Estimates, from a fitted model

Columns: ML-estimated elastic modulus E [gigapascals]; ML-estimated atomic volume [Å³ per atom]; ML-estimated enthalpy of formation from the elements [eV/atom]; ML-estimated thermal conductivity λ [W/(m K)]
cadmium tin phosphide (Cd₃Sn₆P₁₀) | 79 23.9 -0.15 2.97
strontium phosphide (SrP₅) | 40.3 22.9 -0.52 2.24
O5Si3 (I4/mcm) | 77 14.50 -2.90 10.2
gallium carbide (Ga₄C) | 128 16.51 0.01 11.0
Cr3Ga4Hg12O21 | 83 14.42 -1.27 2.07
intermetallic Al₀.₇₈Fe₀.₂₂ | 181 14.58 -0.25 7.3
Mn₃.₃₈Ge₀.₆₂N₀.₉₅ | 188 11.65 -0.29 5.4
thallium hydride (Tl₀.₇H₀.₃) | 18.5 22.8 0.16 16.7